Estimated by a model fitted to DFT

compound  space group  case  theory  remark  result
Al2O3  R-3c  interstitial Lu carrying total charge +3, corundum  ML-r2SCAN  -  diffusion barrier 4.03 eV
wurtzite AlN  -  As at a site normally held by N as a nearest neighbour of the Fe_i defect  surrogate HSE06  shallow levels aren't counted  +2/+1 level relative to the VBM 1.61 eV
InGaZnO4  P2/m  Sr_Zn-Zn_O pair, an ordered alloy  estimated HSE06  -  binding energy of the complex formed via Sr_Zn(0) + Zn_O(-2) → Sr_Zn–Zn_O(-2) 0.25 eV
SiC  -  N(i), q = +1, 4H  estimated HSE06  -  diffusion barrier 2.52 eV
HfZrO4  Pc  La on the Hf sublattice as a nearest neighbour of substitutional Te on the O site, an ordered alloy  estimated HSE06  -  binding energy (positive if they attract) (La_Hf(+1) + Te_O(+6) → La_Hf–Te_O(+7)) 1.5 eV
cubic Sc2O3  Ia-3  complex of molybdenum on the scandium site and a nitrogen interstitial  estimated HSE06  -  pair binding energy (Mo_Sc(0) + N_i(-3) → Mo_Sc–N_i(-3)) 0.99 eV
zinc-blende GaAs  F-43m  nearest-neighbor pair of interstitial nitrogen and tellurium in place of one arsenic atom  ML-estimated HSE06  -  binding energy for all-neutral constituents 1.22 eV
zinc-blende ZnTe  -  C on Zn moving with a neighbouring V_Zn with charge 0  ML-r2SCAN  -  diffusion barrier 2.12 eV
β-Ga2O3  C2/m  Hf on Ga's site next to P on O's site  estimated HSE06  shallow levels aren't counted  transition level above valence band (+2/0) 2.23 eV
monoclinic HfO2  -  interstitial Li beside a Cu_i interstitial  ML-predicted HSE06  shallow levels aren't counted  transition level for +3/+2 relative to the VBM 2.11 eV
β-Si3N4  -  S on the N sublattice with the N_i defect as its nearest neighbour  ML-HSE06  -  reaction energy gain for S_N(+1) + N_i(0) → S_N–N_i(+1) 0.08 eV
CuAu-I ordered InGaAs2  P-4m2  germanium atom occupying a gallium site paired with tantalum on the indium site, an ordered alloy  estimated HSE06  shallow levels aren't counted  thermodynamic charge transition level (+2/+1) from the valence band 0.34 eV
germanium  -  Cl atom at an interstitial site beside a C interstitial  ML-predicted HSE06  shallow levels aren't counted  transition level above valence band (0/-1) 0.58 eV
C  Fd-3m  copper interstitial next to interstitial fluorine  estimated HSE06  -  binding energy (attraction positive) for Cu_i(+1) + F_i(-1) → Cu_i–F_i(0) 1.68 eV
anatase TiO2  -  Re atom occupying a Ti site beside La substituting for Ti  surrogate HSE06  -  charge-conserving binding energy for La_Ti(-1) + Re_Ti(+2) → La_Ti–Re_Ti(+1) 0.2 eV
fluorite CaF2  -  Te atom at an interstitial site in charge state 0  surrogate HSE06  -  rate-limiting migration barrier 0.69 eV
Y3Al5O12  -  Pd on interstitial sites, q = +2, garnet  ML-predicted r2SCAN  -  activation energy for migration 0.9 eV
rutile SnO2  -  As on the Sn site next to interstitial O  ML-predicted HSE06  -  fixed-charge binding energy (q = -1) 1.18 eV
zinc-blende CdTe  -  first-neighbour pair formed by an interstitial Cu atom and substitutional Br on the Te site  ML-predicted HSE06  -  binding energy, neutral complex from neutral partners 0.01 eV
bixbyite Y2O3  -  nearest-neighbour pair of substitutional Nb on the Y site and Mg at a site normally held by Y  ML-HSE06  shallow levels aren't counted  energy of the +1/0 transition above the valence band top 3.81 eV
silicon  -  Al in place of one Si atom next to Bi substituting for Si  surrogate HSE06  -  Fermi-level-dependent binding energy at mid-gap 0.67 eV
ZrO2  -  Sn interstitial [+2], tetragonal  estimated r2SCAN  -  migration energy 1.78 eV
α-quartz SiO2  -  nearest-neighbour pair of an interstitial K atom and F on the O sublattice  ML-estimated HSE06  -  binding energy of the pair in charge state 0 1.78 eV
wurtzite BeO  -  vacant Be site beside Se on the O site  ML-estimated HSE06  shallow levels aren't counted  +2/+1 thermodynamic level below the CBM 8.38 eV
α-quartz GeO2  -  extra H atom between lattice sites immediately neighbouring Nb on the Ge sublattice  surrogate HSE06  -  binding energy (positive if they attract) (Fermi level at mid-gap) -0.56 eV
cubic BN  -  Si-on-B substitution directly beside Br on the N sublattice  estimated HSE06  -  binding energy (positive if they attract) (Fermi level at the valence band's top) -2.01 eV
NiSi2  Fm-3m  O_Si + V_Si complex, fluorite-type  ML-estimated r2SCAN  -  migration enthalpy 1.79 eV
zinc-blende AlAs  F-43m  Nb in place of one Al atom next to a F_i interstitial  ML-HSE06  -  binding energy for E_F pinned at mid-gap 0.75 eV
wurtzite GaN  -  complex of Zr replacing a Ga atom and a Cl_i interstitial  ML-estimated HSE06  shallow levels aren't counted  transition level for +2/+1 relative to the VBM 1.8 eV
2H-WSe2  P63/mmc  interstitial Fe atom paired with substitutional Si on the Se site at nearest-neighbour distance  surrogate HSE06  -  binding energy with pair and constituents neutral 2.34 eV
wurtzite ZnO  -  Sr substituting for Zn as a nearest neighbour of Si on the Zn sublattice  estimated HSE06  -  binding energy of the +2 complex 0.16 eV
litharge-type SnO  -  complex of carbon in place of one oxygen atom and an oxygen atom occupying a tin site  surrogate HSE06  shallow levels aren't counted  depth of the +4/0 level below the CBM 0.19 eV